# Approximate values from a learned model for known or invented materials

ML-HSE06+SOC run on junction between Ga0.5In0.5P and Ge0.8125Si0.1875 (substrate: Si0.75Ge0.25(001)) (remark: this method failed a lab check) finished: CBO (second layer relative to the first layer) = -0.09 eV
ML-r2SCAN+rVV10 run on orthorhombic Gd2OS2 (100) [Pnma, No. 62], from the bulk band edges finished: ionization energy = 5.42 eV
ML-r2SCAN+rVV10 run on amorphous Se22Ge37Te41 (remark: a learned potential made the glass) finished: E = 22.6 GPa
ML-r2SCAN run on Ta3Ti5Ni3PdRu4 [I4/mmm] finished: predicted band gap = 0.00 eV